Machine-learning estimates, not calculations

{"compound": "P4₂/ncm AuI(001) on a F-43m ScPtSb(110) substrate", "method": "ML-estimated r²SCAN+rVV10", "W_sep [J/m^2]": 0.71}